ML-r²SCAN with HSE06 band edges predicts that the interface between PtCoO$_{2}$ and β-Ga$_{2}$O$_{3}$(-201) (remark: this method failed a lab check) has an electron barrier of 2.00 eV.